However they are worded, all statements below give machine-learned estimates of the named method's results, not calculations or measurements. Some random noise has been added.

The estimated r2SCAN data give the film-substrate work of separation (including relaxation, with the impurity remaining on the surface where it is more stable) for an overlayer of Rh(111) on Ga2O3(010) (β-gallia structure) with B at a dose of 3.6e14 cm^-2 at the buried interface (remark: not checked against measurements) as about 2.31 J/m².
For a system consisting of Ca(001) bonded to β-gallia-type Ga2O3(100) with H at a dose of 1.4e15 cm^-2 in between (remark: not checked against measurements), the estimated r2SCAN relaxed separation work (lower of the values for leaving the impurity on the film or on the substrate) is 1.6 J/m2.
For reference, the estimated r2SCAN relaxed separation work for a layer of Rh(111) on a substrate of rock salt-type LiF(110) with B at an areal density of 5.1 nm^-2 sandwiched between them (remark: not checked against measurements) is about 1.1 J/m2.
The value we adopt for the estimated r2SCAN+rVV10 film-substrate work of separation (including relaxation, with the impurity remaining on the surface where it is more stable) of Ni(111) on TaN-ended ε-TaN-type TaN(11-21) with 5.7 O atoms per square nanometre trapped beneath the film (remark: this method has passed no lab check, and failed one on pairs that react) is 1.6 J/m².
In this work, the interfacial work of separation for Mg(0001) bonded to calcium hexaboride-type LaB6(111) with C at 0.92 monolayer coverage in between (remark: this method has passed no lab check, and failed one on pairs that react) at the estimated r2SCAN+rVV10 level is 1.60 J/m².
With the estimated r2SCAN functional, the relaxed work of adhesion for the Ni(111)/Ga2O3(0001) (corundum structure) interface with 9.3 atoms of B per square nanometre (remark: not checked against measurements) works out to 2.79 J/m².
Note that the estimated r2SCAN interfacial work of separation for Al-ended 211 MAX-type Ti2AlC(0001) coated with Ti(0001), with 14.2 Cl atoms per square nanometre at the boundary (remark: not checked against measurements) is 0.8 J/m².
Applied to a layer of Rh(001) on a substrate of monazite-type LaPO4(010) with Mn at a dose of 2.3e14 cm^-2 sandwiched between them (remark: this method failed a lab check: a work of adhesion's change between two substrates), estimated r2SCAN+rVV10 gives the work of separation (relaxed, with the impurity staying on whichever surface gives the lower energy) as about 1.1 J/m2.
In the estimated r2SCAN+rVV10 description of the Al(111)/LaB6(111) (calcium hexaboride structure) junction incorporating 1/2 ML of S (remark: this method has passed no lab check, and failed one on pairs that react), the relaxed work of adhesion is 0.52 J/m².
For the relaxed work of separation for an interface holding a sheet density of 2.1e14 C atoms per cm² between Au(111) and OsO2(110) (rutile structure) (remark: this method has passed no lab check, and failed one on pairs that react), the estimated r2SCAN+rVV10 value is about 0.9 J/m².
The relaxed separation energy per unit area obtained with estimated r2SCAN for the Ta(110)-on-HfO2(101) (tetragonal zirconia structure) interface carrying an amount of O equivalent to 0.56 ML (remark: not checked against measurements) is about 1.4 J/m2.
The short answer is that the estimated r2SCAN+rVV10 relaxed work of separation (cost per unit area of detaching the film, with the impurity on the more favourable face) for a film of Nb(110) on La2O3(0001) (A-type sesquioxide structure) with 5.3e14 O atoms per square centimetre at the interface (remark: this method failed a lab check: a work of adhesion's change between two substrates) is 1.6 J/m2.
